All values below are estimates from a machine-learned model of what the named method would give, not calculations or measurements. Some random noise has been added.

For the 1NN complex of a single F interstitial with a single Nb atom replacing Si in SiGe, ordered as zinc blende (the real alloy is random), the ML-HSE06 pair binding energy (energy of the isolated neutral defects minus that of the neutral pair) is 1.89 eV.
When an interstitial Nb atom adjacent to a single O atom replacing Ge in SiGe (F-43m) is treated with ML-HSE06, the defect-pair binding energy (all species neutral, positive for attraction) is about 1.96 eV.
At the ML-HSE06 level, the binding energy (neutral pair relative to its separate neutral parts, positive if bound) for a single Cu interstitial adjacent to Ta occupying one Si site in SiGe is 0.7 eV.
We report the ML-HSE06 defect-defect binding energy for the 1NN complex of the Zn_Ge substitutional defect with one Nb atom in an interstitial position in germanium (remark: all defects neutral) as 1.9 eV.
As for the nearest-neighbour configuration of an extra H atom between lattice sites and Br on the Si sublattice in Si (Fd-3m) (remark: all defects neutral), the defect-pair binding energy with ML-HSE06 comes out at 2.00 eV.
Based on ML-HSE06, the interstitial-to-cluster binding energy for one Ti atom in an interstitial position held at a single P3V defect in Si (Fd-3m) (remark: all defects neutral) is estimated at about 2.7 eV.
In this work, the total binding energy for a single P3V defect in Si (Fd-3m) (remark: all defects neutral) at the ML-HSE06 level is 5.0 eV.
The ML-HSE06 number for the stepwise interstitial binding energy of Ge (Fd-3m) containing Ta at an interstitial site attached to a cluster of two Si substituted next to a vacancy (remark: all defects neutral) is about 3.72 eV.
The ML-HSE06 binding energy (drop in energy from two distant neutral defects to one neutral pair) for substitutional Co on the Si site with an interstitial Zr atom as its nearest neighbour in SiGe (F-43m) is 2.25 eV.
When one Zn atom in an interstitial position held at the vacancy-dopant cluster Mg4V in germanium is treated with ML-HSE06, the incremental binding energy (separate cluster and interstitial minus the combined complex, all neutral) is about 3.2 eV.
In the case of a complex of one vacancy and one In and one P on adjoining lattice sites in Si, the total binding energy (energy released on assembling the neutral cluster from isolated neutral defects) from ML-HSE06 is 4.06 eV.
Note on a single BeTe2V defect in silicon: vacancy-dopant cluster binding energy (amount by which the neutral cluster lies below all its isolated neutral parts) with ML-HSE06 is 7.5 eV.
In this work, the neutral complex binding energy for the first-neighbour pair formed by Li occupying one Ge site and In occupying one Ge site in SiGe, ordered as zinc blende (the real alloy is random) at the ML-HSE06 level is 1.2 eV.
In the case of an extra Na atom between lattice sites directly beside the Mn interstitial in SiGe (F-43m), the pair dissociation energy (energy needed to split the neutral pair into isolated neutral defects) from ML-HSE06 is about 1.1 eV.
Note that the ML-HSE06 total neutral-cluster binding energy for a vacant site bordered by one S and two Ga in substitutional positions in silicon is about 5.5 eV.
